# Neural-network predictions for materials that may not exist (not simulated directly)

KNbO3/BaTi0.25Ge0.75O3 on La0.5Y0.5Al0.25Lu0.75O3(001) / an ML model of a dielectric-dependent hybrid with spin–orbit coupling (remark: this method failed a lab check) / CBO (BaTi₀.₂₅Ge₀.₇₅O₃ − KNbO₃) 0.25 eV
GaAs0.1875Sb0.8125/In0.9375Al0.0625As0.6875Sb0.3125 on InAs0.9375Sb0.0625(001) / ML-HSE06 with spin–orbit coupling (remark: this method failed a lab check) / CBO (In₀.₉₃₇₅Al₀.₀₆₂₅As₀.₆₈₇₅Sb₀.₃₁₂₅ − GaAs₀.₁₈₇₅Sb₀.₈₁₂₅) -0.46 eV
NaLiZn2In2Si6S6 (C2/m) / ML-HSE06 / predicted band-gap energy 1.13 eV
orthorhombic Ni₈N (Fmmm) / ML-r2SCAN / bulk modulus B 215 GPa
Al(001)/LaScO₃(010) / ML-r2SCAN+rVV10 (remark: this method failed a lab check) / interfacial work of separation 1.51 J/m2
amorphous Te-Ge-Se (39 at.% Ge and 19 at.% Se, balance Te) / ML-r2SCAN+rVV10 (remark: a learned potential made the glass) / mass per unit volume 5.12 g/cm3
(0001)-oriented trigonal AlCr₇O₁₂ surface (P3) / ML-r2SCAN+U / surface energy 1.72 J/m2
monoclinic FrTi₂GeP₅O₁₉ (C2) / ML-r2SCAN / shear elastic modulus 52 GPa
amorphous bismuth zirconium tungsten oxide (Zr/(Bi+Zr+W) = 0.24, W/(Bi+Zr+W) = 0.13) / ML-r2SCAN (remark: a learned potential made the glass) / low-frequency dielectric constant 24.7
BaSbAsO6 (P-31c), at 300 K / ML-r2SCAN / κ_L (isotopically pure) 7.9 W/m-K
A15 W, single silicon impurity atom / ML-r2SCAN / solution energy relative to the elemental solute 0.19 eV
GaSb–In₀.₄₃₇₅Ga₀.₅₆₂₅P heterointerface on In₀.₄₃₇₅Ga₀.₅₆₂₅P(001) / ML-HSE06 with spin–orbit coupling (remark: this method failed a lab check) / VBO (GaSb − In₀.₄₃₇₅Ga₀.₅₆₂₅P) 1.59 eV
rhombohedral SnS₂ (R3̄m), zirconium replacing tin / ML-r2SCAN (remark: further charges may be stable) / (0/−) level relative to the valence band maximum 2.46 eV
monoclinic BaY₂Si₃O₁₀ (P2₁/m) / ML-PBE0 / high-frequency dielectric constant 2.89
monoclinic NbOF (P2₁/c), missing fluorine atom / ML-r2SCAN with HSE06 band edges (remark: further charges may be stable) / (+/0) level relative to the valence band maximum 0.51 eV
Fm-3m Mg2Sn(110) on I4/mmm La2O2Te(102) / ML-r2SCAN+rVV10 with HSE06 band edges / VBO (Mg₂Sn − La₂O₂Te) 1.63 eV
monoclinic Zn₂Sn₂As₃P (C2) / ML-r2SCAN (remark: without LO-TO splitting) / highest phonon wavenumber at q = 0 (without LO–TO splitting) 320 1/cm
(001)-oriented tetragonal Ti₄InHg₈Au surface (I4/mmm) / ML-r2SCAN+rVV10 / work function Φ 4.26 eV
In₀.₄₃₇₅Al₀.₁₈₇₅Ga₀.₃₇₅P–AlAs₀.₃₇₅P₀.₆₂₅ heterointerface on GaP(001) / ML-HSE06 with spin–orbit coupling (remark: this method failed a lab check) / VBO (In₀.₄₃₇₅Al₀.₁₈₇₅Ga₀.₃₇₅P − AlAs₀.₃₇₅P₀.₆₂₅) 0.32 eV
tetragonal Rb₂CaSnO₄ (I4̄) / ML-r2SCAN / effective mass (holes) 6.6 mₑ
TiB₂(0001) (P6/mmm) on top of SnO₂(100) (P4₂/mnm) / ML-r2SCAN+rVV10 (remark: this method failed a lab check) / interfacial work of separation 5.18 J/m2
monoclinic Ra₃Na₄Sr₂H₁₂O₆ (C2) / ML-r2SCAN and HSE06 / low-frequency dielectric constant 12.0
rhombohedral Ba₃V₂O₈ (R3̄m), germanium replacing vanadium / ML-HSE06 (remark: further charges may be stable) / (0/−) level relative to the valence band maximum 1.14 eV
orthorhombic Ta₂TePd₆Se (Pbcm) / ML-r2SCAN / bulk modulus B 49.3 GPa
amorphous Ge48Si24S28 / ML-r2SCAN (remark: a learned potential made the glass) / low-frequency dielectric constant 15.9
ZrAg on GaAs(001) / ML-r2SCAN with HSE06 band edges (remark: this method failed a lab check) / E_c − E_F at the interface 0.45 eV
(114)-oriented tetragonal ScMnAu₂ surface (P4/mmm) / ML-r2SCAN / work function Φ 3.90 eV
Ba3Y4ScPt8 (Immm), (110) surface / ML-r2SCAN / surface energy 0.80 J/m2
hexagonal Ca₂DyNbO₆ (P6₃/mmc), dysprosium-on-niobium antisite defect / ML-r2SCAN with HSE06 band edges (remark: further charges may be stable; 4f levels left out) / (0/−) level relative to the valence band maximum 0.80 eV
tetragonal KAgFeTaO₅ (P4/nmm) / ML-HSE06 / high-frequency dielectric constant 4.19
TaV2C2 (P3m1) / ML-r2SCAN / ħω_p 4.26 eV
BaSi on top of β-Ga₂O₃(100) / ML-r2SCAN with HSE06 band edges (remark: this method failed a lab check) / E_c − E_F at the interface -0.02 eV